Surrogate-model predictions

ferroelectric orthorhombic HfO2, complex of F replacing O and interstitial vanadium by ML-predicted hybrid DFT (HSE06) -> binding energy (> 0 is attractive) for F_O[1+] + vanadium_i[0] -> (F_O-vanadium_i)[1+] 0.08 eV